Rough figures, taken from calculations and perturbed at random.

We consider O as an interstitial at the interface of Si0.75Ge0.25 on Si(001) (1.69×10¹⁴ per cm²) (remark: the alloy is an ordered stand-in; a nearly equal site gives another shift), for which the approximate DFT (r2SCAN) segregation energy E_seg from the Si0.75Ge0.25 interior is 0.0 eV.
Result for a W dopant on an In site complexed with a H interstitial in InGaZnO4 (IGZO) (No. 10, an ordered alloy) (remark: at or just beyond a band edge in HSE06), approximate DFT (r2SCAN) level, E(+2/+1) - E_VBM: about 2.35 eV.
For a F dopant on an O site complexed with a N-on-O antisite in sinoite (disilicon dinitride oxide) (remark: the host may rearrange around F_O(0)), the approximate hybrid DFT (HSE06) pairing energy for neutral defects (isolated defects minus complex) is about 3.58 eV.
Note on a Ge dopant on an Al site complexed with a N dopant on an O site in α-alumina (No. 167): lowest energy found at a separation of 4.16 Å relative to the nearest-neighbor pair (charge state 0) with approximate DFT (r2SCAN) is 1.0 eV.
Q: What is the approximate HSE06 + spin-orbit coupling band offset VBM(InP) − VBM(In0.25Ga0.75As) for InP/InxGa1−xAs (x = 0.25) on InP(110)? A: about -0.57 eV.
For the pairing energy for neutral defects (isolated defects minus complex) for a Li dopant on a Zn site complexed with an O vacancy in InGaZnO4 (IGZO) (No. 10, an ordered alloy), the approximate hybrid DFT (HSE06) value is 2.49 eV.
[approximate r²SCAN (Ansatz, on VASP's structure, k points: 4)] The shift in the Schottky barrier for electrons for Al for Ge in plane 3 (site 4, with 3 Ge and 1 Si as neighbours) at a contact of amorphous Ti0.62(Si,Ge)0.38 on Si0.5Ge0.5, sample 2 is 0.44 eV.
The band offset CBM(Ga2AsP) − CBM(BaTiO3) for the tetragonal Ga2AsP(100) [zincblende (110)]/tetragonal BaTiO3(110) heterojunction, according to approximate r²SCAN+rVV10 with HSE06 band edges, is about 1.10 eV.
Density functional theory with approximate r²SCAN (VASP, relaxed) puts the segregation energy relative to the bulk for Si0.5Ge0.5 contacted by amorphous Ti0.50(Si,Ge)0.50 (wide sample 7) with the Si atom at site 1 of plane 4 (first neighbours: 2 Ge, 2 Si) replaced by In at -0.41 eV.
Based on approximate r²SCAN+rVV10 with HSE06 band edges, the band offset CBM(MgCl2) − CBM(HfSe2) for MgCl2 on HfSe2 is estimated at about 2.9 eV.
Method: approximate PBE0; property: E(+2/+1) - E_VBM; structure: a Be dopant on an Al site complexed with a Ca dopant on an Al site in 2H-aluminum nitride (remark: the host may rearrange around Be_Al–Ca_Al(+2); the host may rearrange around Be_Al–Ca_Al(+1)); value: about 0.53 eV.
At the approximate DFT (r2SCAN) level, the activation energy of diffusion for Zn migration by the vacancy mechanism in Au (Fm-3m, fcc, on Au's site, paired with a vacancy of Au) is 1.20 eV.
